Predictions of a model fitted to DFT for real and hypothetical materials

compound, symmetry, functional, elastic constant (C12) [GPa]
ScAu4Zn2Ga, C2/m, ML-r2SCAN, 100
HgNi₃In₂Ra₄Br₂O₁₀, "P1, triclinic", ML-r2SCAN, 56
LaRh3In2, P-3m1, ML-r2SCAN, 102
CuPt₆La₂B, "R-3m, rhombohedral", ML-r2SCAN, 118
Zn₂MnGa, "P4/mmm, tetragonal", ML-r2SCAN, 62
Nb₃Sc₅, "Pmn2₁, orthorhombic", ML-r2SCAN, 60
Pd₂CoY₃As₃, "P-62m, hexagonal", ML-r2SCAN, 76
TcZr₉O₂₀, "P1, triclinic", ML-r²SCAN+U, 152